# A fitted model's guesses for real and hypothetical materials (not simulated directly)

Compound, Space group, Functional, Estimated band gap [eV]
Sr3Pd4Zn2, C2/m, ML-DFT (r2SCAN), 0.0